{"formula": "Al4Mo3B2", "sg": "C2/m, no. 12", "case": "(20-1) facet", "xc": "ML-DFT-r2SCAN", "surface formation energy [J m⁻²]": 1.9}
{"formula": "SnInPt2", "sg": "P2_1/m, no. 11", "case": "(101) facet", "xc": "ML-DFT-r2SCAN", "surface formation energy [J m⁻²]": 1.1}
{"formula": "SnCdAg2Te3Se", "sg": "P1, no. 1", "case": "(100) facet", "xc": "ML-r2SCAN+rVV10", "surface formation energy [J m⁻²]": 0.4}
{"formula": "InNb2Mg5CaO9", "sg": "Fm-3m, no. 225", "case": "(211) facet", "xc": "ML-DFT-r2SCAN", "surface formation energy [J m⁻²]": 1.1}
{"formula": "SGe", "sg": "Pnma, no. 62", "case": "(210) facet", "xc": "ML-r2SCAN+rVV10", "surface formation energy [J m⁻²]": 0.4}
{"formula": "V3Bi2K3O12", "sg": "C2/c, no. 15", "case": "(010) facet", "xc": "ML-DFT-r2SCAN", "surface formation energy [J m⁻²]": 0.4}
{"formula": "Zr4TaBe3", "sg": "R-3m", "case": "(10-17) surface", "xc": "ML-DFT-r2SCAN", "surface formation energy [J m⁻²]": 2.1}
{"formula": "Ti4Fe5", "sg": "I4/m", "case": "(310) surface", "xc": "ML-DFT-r2SCAN", "surface formation energy [J m⁻²]": 2.3}
{"formula": "RaPtSi", "sg": "P213", "case": "(100) surface", "xc": "ML-r2SCAN+rVV10", "surface formation energy [J m⁻²]": 1.1}
{"formula": "Ti3N", "sg": "C222_1, no. 20", "case": "(201) facet", "xc": "ML-DFT-r2SCAN", "surface formation energy [J m⁻²]": 2.4}
{"formula": "Gd2Ge2O7", "sg": "P-1", "case": "(010) surface", "xc": "ML-DFT-r2SCAN", "surface formation energy [J m⁻²]": 0.9}
{"formula": "Be2LiK2F7", "sg": "P-42_1m, no. 113", "case": "(100) facet", "xc": "ML-DFT-r2SCAN", "surface formation energy [J m⁻²]": 0.4}